Compound  Functional  Remark  Young's modulus [GPa]
amorphous 35.9Al2O3·43.8WO3·20.3Y2O3  ML-r²SCAN+rVV10  a learned potential made the glass  88
a-Hf0.65Al0.35O1.564N0.174  ML-r²SCAN+rVV10  a learned potential made the glass  159
a-Ge4Te86Se10  ML-r²SCAN+rVV10  a learned potential made the glass  18.6
Co87Si3P10 metallic glass  ML-r2SCAN  a learned potential made the glass; the modulus is about 15% above a fully relaxed glass's  159
amorphous Ta79B21  ML-r2SCAN  a learned potential made the glass; the modulus is about 15% above a fully relaxed glass's  190
a-Ge41Te18Se41  ML-r²SCAN+rVV10  a learned potential made the glass  22.9
amorphous 66.3HfO2·16.3Al2O3·17.4ZrO2  ML-r²SCAN+rVV10  a learned potential made the glass  151
amorphous Ge24Sb13S63  ML-r²SCAN+rVV10  a learned potential made the glass  17.8